Estimates, from a fitted model

# ML-estimated energy gap [eV]
GeTe10As6 0.59
K₀.₃Li₀.₇TcO₄ 3.3
SrRh₂Se₄ 0.8
Ce(MnSe₂)₃ 1.0
LaAs₇ 0.57
Cs₂Be₃(SnS₄)₂ 3.0
CdH₃C₄N₃O₂ (Pbca) 3.7
Y₃Ga₀.₉₈Cr₀.₀₂S₆ 2.7
Hf₂SN₂ (P6₃/mmc) 3.1
In₀.₂Ga₀.₈P 2.2
YNb(SnO₃)₂ 2.5
MgPSeTe₂ 1.8
Si₂Br₅N 5.4
Rb₂Hg₀.₉₈Ag₀.₀₂F₄ 3.9
NaV0.09Fe2.91O8 1.0
AsMnAgS₃ (C2/c) 1.9
CaO₂Br₆H₄ 3.5
KCdInS3 (C2/c) 2.8
Nd₃Ca₁₀I₃O₁₃ 4.7
BaP₂Se₄ 2.2
Cu₂Tl₂SnO₄ 1.8
K₂Sn(SeS₃)₂ 2.1
PrTiNSe0.04O1.96 2.0
Mn₀.₇₉Zn₀.₂₁Ga₂Se₄ 2.5